Fm-3m PbS(110) on I4/mcm Ba3SiO5(112); ML-r2SCAN+rVV10 with HSE06 band edges; barrier height for holes going from PbS to Ba3SiO5: 1.0 eV
F-43m SiGe(110) on I-42d CuGaSe2(101); ML-r2SCAN+rVV10 with HSE06 band edges; barrier height for holes going from SiGe to CuGaSe2: 0.6 eV
Fm-3m ThO2(110) on P63/mmc InSe(0001); ML-r2SCAN+rVV10 with HSE06 band edges; barrier height for holes going from ThO2 to InSe: -0.2 eV
I4/mmm OsAl2(001) on F-43m InAs(100); ML-r2SCAN+rVV10 with HSE06 band edges; barrier height for holes going from OsAl2 to InAs: -0.1 eV
chalcopyrite AgAlTe2(101) with a sillenite Bi12SiO20(110) overlayer; ML-r2SCAN+rVV10 with HSE06 band edges; barrier height for holes going from Bi12SiO20 to AgAlTe2: -1.8 eV
cubic ZrO2(111) with an orthorhombic SiSe2(010) overlayer; ML-r2SCAN+rVV10 with HSE06 band edges; barrier height for holes going from SiSe2 to ZrO2: 1.3 eV
P42/mnm RuIn3(001) on F-43m InAs(110); ML-r2SCAN+rVV10 with HSE06 band edges; barrier height for holes going from RuIn3 to InAs: 0.4 eV
rhombohedral KHoS2(10-14) with a rock-salt NdN(100) overlayer; ML-r2SCAN+rVV10 with HSE06 band edges (remark: 4f levels left out); barrier height for holes going from NdN to KHoS2: 1.1 eV
Fm-3m HfO2(110) on Pnma NaMgF3(010); ML-r2SCAN+rVV10 with HSE06 band edges; barrier height for holes going from HfO2 to NaMgF3: 3.1 eV
P42/mnm TiO2(110) on Pm-3m Ca3PN(110); ML-r2SCAN+rVV10 with HSE06 band edges; barrier height for holes going from TiO2 to Ca3PN: -3.0 eV
trigonal AgScSe2(10-10) with a cubic C(111) overlayer; ML-r2SCAN+rVV10 with HSE06 band edges; barrier height for holes going from C to AgScSe2: -0.9 eV
rhombohedral GeTe(11-20) with an orthorhombic CsS(101) overlayer; ML-r2SCAN+rVV10 with HSE06 band edges; barrier height for holes going from CsS to GeTe: -0.4 eV